Surrogate-model predictions

formula & case & theory & result \\
\hline
tetragonal zirconium dioxide & interstitial hafnium (Hfᵢ) diffusion, charge state +2 & ML-estimated r2SCAN meta-GGA & migration barrier 2.09 eV \\
ferroelectric orthorhombic hafnia & nearest-neighbor Beᵢ–Ta(Hf) pair & estimated HSE06 hybrid DFT & binding energy E_b (neutral pair from neutral constituents, positive = bound) 0.54 eV \\